Sc3TlB5 (R-3m) | ML-r2SCAN meta-GGA | predicted band gap E_g 0.00 eV
AgCs2FH5Y (110) (I4mm) | ML-r2SCAN meta-GGA | valence band maximum below the vacuum level 4.16 eV
amorphous Zr66Se34 oxide | ML-r2SCAN meta-GGA (remark: a learned potential made the glass) | static relative permittivity 16.8
melt-quenched amorphous Si21.4Ta8.1La2.9O67.5 | ML-r²SCAN+rVV10 (remark: a learned potential made the glass) | energy of formation -3.05 eV per atom
R-3m Bi2Te3(0001) on R-3m KErTe2(0001) | ML-r²SCAN+rVV10 with HSE06 band edges (remark: 4f levels left out) | band offset VBM(Bi2Te3) − VBM(KErTe2) -1.33 eV
Hf6C (P-3m1) | ML-r2SCAN meta-GGA | predicted band gap E_g 0.00 eV
Pt2GaCrO8 (Cmmm) | ML-HSE06 hybrid DFT | predicted band gap E_g 0.00 eV
InNbSr2 (001) (P4/mmm) | ML-r2SCAN meta-GGA | energy of nitrogen adsorption with the regularized-restored SCAN (r²SCAN) functional -1.26 eV
CGeLa2Pt (Pmm2) | ML-r2SCAN meta-GGA (remark: without LO-TO splitting) | highest optical phonon frequency at Γ 848 1/cm
La2Mo2O7 (C2/m) | ML-HSE06 hybrid DFT | predicted band gap E_g 1.43 eV
CaO6Y2Zr (R3) | ML-r2SCAN meta-GGA | m_h* 5.2 m₀
amorphous Al58Nb42 oxide | ML-r²SCAN+rVV10 (remark: a learned potential made the glass) | energy of formation -3.03 eV per atom